Machine-learning estimates, not calculations

Interstitial Cu next to interstitial Fe in monoclinic HfO2 in P21/c was studied in surrogate HSE06 (remark: shallow levels aren't counted), where its ε(+4/+3) above the valence band maximum equals 1.8 eV.